# Neural-network predictions

Calculations on the (110) surface plane of Al6Sn3GeS5 (I-42d) (from the bulk band edges) with ML-r2SCAN yield a VBM depth below vacuum of 5.23 eV.